Task: estimate the ML-DFT (r2SCAN) result for ZnTaMn (Imma, No. 74).
Answer: plasma frequency along the direction where it is lowest 2.33 eV

Task: estimate the ML-DFT (r2SCAN) result for Pt2Ni2In (C2/c, No. 15).
Answer: plasma frequency along the direction where it is lowest 3.72 eV

Task: estimate the ML-DFT (r2SCAN) result for SrPt3Si2 (P6/mmm, No. 191).
Answer: plasma frequency along the direction where it is lowest 4.46 eV

Q: What does ML-DFT (r2SCAN) give for Pd2Ge3 (C2/m, No. 12)?
A: The plasma frequency along the direction where it is lowest is 3.86 eV.

Q: What does ML-DFT (r2SCAN) give for Ca2TiPd4Ge3 (P-4m2, No. 115)?
A: The plasma frequency along the direction where it is lowest is 1.78 eV.

Task: estimate the ML-DFT (r2SCAN) result for Ca13MgZn9 (P4, No. 75).
Answer: plasma frequency along the direction where it is lowest 3.36 eV

Task: estimate the ML-DFT (r2SCAN) result for HfTa2TiN4 (P2/m, No. 10).
Answer: plasma frequency along the direction where it is lowest 7.41 eV

Task: estimate the ML-r2SCAN+U result for Sr4MnFe5O15 (P4/m).
Answer: plasma frequency along the direction where it is lowest 1.93 eV

Task: estimate the ML-DFT (r2SCAN) result for BaIrGe (Pnma, No. 62).
Answer: plasma frequency along the direction where it is lowest 1.53 eV

Task: estimate the ML-DFT (r2SCAN) result for La2MnAl6B2Pt3Au2 (P4/mmm).
Answer: plasma frequency along the direction where it is lowest 1.77 eV

Task: estimate the ML-DFT (r2SCAN) result for Ca4Sn2BiSb (I4/mmm, No. 139).
Answer: plasma frequency along the direction where it is lowest 2.35 eV

Task: estimate the ML-DFT (r2SCAN) result for FePd8Cu2 (C2/m, No. 12).
Answer: plasma frequency along the direction where it is lowest 3.83 eV